Q: What does ML-r²SCAN give for the (001) surface plane of O4 Ta1 Tl1 in Pbca, orthorhombic?
A: The ionization potential is 7.21 eV.

Task: estimate the ML-r2SCAN+rVV10 with HSE06 band edges result for a Fm3̄m Co (100)/R3̄c InF₃ (101̄4) stack (remark: this method failed a lab check).
Answer: φBn 1.41 eV

Q: What does ML-r2SCAN+rVV10 give for glassy (MgO)₀.₆₉₃(Al₂O₃)₀.₂₆₁(Ta₂O₅)₀.₀₄₆ (remark: a learned potential made the glass)?
A: The Young's modulus E is 133 GPa.

Task: estimate the ML-r²SCAN result for B6 Ca1 Ir12 in R3̄m, rhombohedral.
Answer: K0 271 GPa

Task: estimate the ML-r2SCAN+rVV10 with HSE06 band edges result for Ba (110) in contact with LaScO₃ (001).
Answer: φBn 1.33 eV

Q: What does ML-r²SCAN give for the (100) surface plane of Pt2 S3 Sr1 in P4₁2₁2, tetragonal?
A: The ionization potential is 4.34 eV.

Q: What does ML-HSE give for cerium at the calcium position in Ca1 F1 P1 Zn1 in P4/nmm, tetragonal (remark: further charges may be stable)?
A: The ε(1+/0) − Ev is 1.84 eV.

Q: What does ML-r²SCAN give for a dilute S impurity in In in I4/mmm, tetragonal?
A: The solution energy relative to the elemental solute is 0.11 eV.

Task: estimate the ML-r²SCAN result for Mn1 N2 Rb1 in Cmce, orthorhombic (remark: without LO-TO splitting).
Answer: highest optical phonon frequency at Γ 910 cm⁻¹

Task: estimate the ML-r2SCAN+rVV10 with HSE06 band edges result for NiAl (110) in contact with CaCO₃ (101̄4).
Answer: φBn 3.44 eV

Task: estimate the ML-r2SCAN+rVV10 with HSE06 band edges result for P63/mmc Pm(0001) on F-43m CdSe(110) (remark: this method failed a lab check; 4f levels left out).
Answer: φBn -0.31 eV

Q: What does ML-r²SCAN give for a crystalline HfNbN₂/ZrO₂ stack (remark: a learned potential made the glass)?
A: The unrelaxed interfacial separation energy per unit area is 1.81 J/m2.